Formula; Space group; Functional; Remark; Maximum zone-center phonon frequency (no LO-TO splitting) [1/cm]
Al3Sn2F17; R-3m; ML-r2SCAN meta-GGA; without LO-TO splitting; 778